Properties predicted by machine learning (not first-principles results).

Formula & Space group & Functional & Energy of cohesion [eV/atom] \\
\hline
Li2HgSnTe4 & I-42m & ML-r²SCAN & 2.54 \\
Mg31AlCd2Ga3 & P4/nmm & ML-r²SCAN & 1.84 \\